Machine-learning estimates, not calculations

## rhombohedral Ni<sub>3</sub>Se<sub>2</sub>(01-12) deposited on cubic Ca<sub>3</sub>SnO(110)
ML-estimated r2SCAN+rVV10 results
remark: this method failed a lab check: work of separation
W<sub>sep</sub>: 1.42 J/m^2

## tetragonal Co<sub>2</sub>B(101) deposited on TaN(10-10) (P-6m2)
ML-estimated r2SCAN+rVV10 results
W<sub>sep</sub>: 2.24 J/m^2

## cubic TiC(100) deposited on orthorhombic ThSe<sub>2</sub>(100)
ML-estimated r2SCAN+rVV10 results
remark: this method failed a lab check: work of separation
W<sub>sep</sub>: 0.43 J/m^2

## Fdd2 PtF4(100) on R-3c Ga2O3(01-12)
ML-estimated r2SCAN+rVV10 results
W<sub>sep</sub>: 1.26 J/m^2

## orthorhombic ZrTe<sub>5</sub>(010) deposited on hexagonal Be(0001)
ML-estimated r2SCAN+rVV10 results
W<sub>sep</sub>: 0.31 J/m^2

## cubic Nb<sub>3</sub>Sn(110) deposited on rhombohedral Ti<sub>2</sub>O<sub>3</sub>(01-12)
ML-estimated r2SCAN+rVV10 results
W<sub>sep</sub>: 2.87 J/m^2

## orthorhombic LaGaO<sub>3</sub>(110) deposited on tetragonal InPS<sub>4</sub>(100)
ML-estimated r2SCAN+rVV10 results
W<sub>sep</sub>: 1.08 J/m^2

## Cmcm Sr3Sn2O7(100) on P42/ncm AuBr(001)
ML-estimated r2SCAN+rVV10 results
W<sub>sep</sub>: 0.34 J/m^2

## Pm-3m LaPd3(111) on Pm-3n V3Si(111)
ML-estimated r2SCAN+rVV10 results
W<sub>sep</sub>: 3.12 J/m^2

## trigonal Ti<sub>2</sub>O(01-11) deposited on monoclinic NbSb<sub>2</sub>(001)
ML-estimated r2SCAN+rVV10 results
W<sub>sep</sub>: 2.79 J/m^2

## rhombohedral MgTiO<sub>3</sub>(0001) deposited on trigonal Pd<sub>3</sub>P<sub>2</sub>S<sub>8</sub>(0001)
ML-estimated r2SCAN+rVV10 results
W<sub>sep</sub>: 0.16 J/m^2

## Rh(001) on VB(111) (CrB structure)
ML-estimated r2SCAN+rVV10 results
remark: this method has passed no lab check, and failed one on pairs that react
W<sub>sep</sub>: 5.86 J/m^2

## orthorhombic PdGe(101) deposited on orthorhombic PdSi(111)
ML-estimated r2SCAN+rVV10 results
W<sub>sep</sub>: 2.32 J/m^2

## monoclinic BaBiO<sub>3</sub>(10-1) deposited on sulvanite-type Cu<sub>3</sub>TaTe<sub>4</sub>(110)
ML-estimated r2SCAN+rVV10 results
W<sub>sep</sub>: 0.88 J/m^2

## Pbcn Mo2C(111) on P-31m CdAs2O6(10-10)
ML-estimated r2SCAN+rVV10 results
remark: this method failed a lab check: work of separation
W<sub>sep</sub>: 3.23 J/m^2

## tetragonal CaO<sub>2</sub>(001) deposited on tetragonal Ba<sub>3</sub>SiO<sub>5</sub>(001)
ML-estimated r2SCAN+rVV10 results
W<sub>sep</sub>: 0.69 J/m^2

## full-Heusler Co<sub>2</sub>MnGe(110) deposited on cubic spinel ZnAl<sub>2</sub>S<sub>4</sub>(110)
ML-estimated r2SCAN+rVV10 results
remark: this method failed a lab check: work of separation
W<sub>sep</sub>: 1.39 J/m^2

## FeSi-type PdGa(110) deposited on Chevrel-phase Mo<sub>3</sub>Te<sub>4</sub>(10-11)
ML-estimated r2SCAN+rVV10 results
W<sub>sep</sub>: 1.5 J/m^2

## cubic Nb<sub>3</sub>Ge(110) deposited on body-centered cubic Nb(100)
ML-estimated r2SCAN+rVV10 results
W<sub>sep</sub>: 4.54 J/m^2

## Li(110) in contact with Ti-terminated Ti<sub>2</sub>AlN(0001)
ML-estimated r2SCAN+rVV10 results
remark: this method has passed no lab check, and failed one on pairs that react
W<sub>sep</sub>: 2.3 J/m^2

## Ba(110) in contact with N-terminated tungsten carbide-structured TaN(0001)
ML-estimated r2SCAN+rVV10 results
remark: this method has passed no lab check, and failed one on pairs that react
W<sub>sep</sub>: 3.59 J/m^2

## orthorhombic RuB<sub>2</sub>(110) deposited on rhombohedral perovskite PrAlO<sub>3</sub>(01-12)
ML-estimated r2SCAN+rVV10 results
remark: this method failed a lab check: work of separation
W<sub>sep</sub>: 1.47 J/m^2

## Pm-3m HoHg(100) on P63mc CdSe(10-10)
ML-estimated r2SCAN+rVV10 results
remark: this method failed a lab check: work of separation
W<sub>sep</sub>: 1.85 J/m^2

## full-Heusler Co<sub>2</sub>FeAl(111) deposited on β-Ta<sub>2</sub>N(0001)
ML-estimated r2SCAN+rVV10 results
W<sub>sep</sub>: 5.43 J/m^2